# A fitted model's guesses for possibly hypothetical materials (not calculations)

Calculations on Si0.40625Ge0.59375/Si0.5Ge0.5 on Si0.25Ge0.75(001) with ML-HSE06+SOC (remark: this method failed a lab check) yield an E_c(Si0.5Ge0.5) - E_c(Si0.40625Ge0.59375) of -0.1 eV.
Calculations on a (101)-oriented orthorhombic Ga2Ca3Ge3 surface (Pnma) with ML-r²SCAN yield an E_surf of 0.8 J/m2.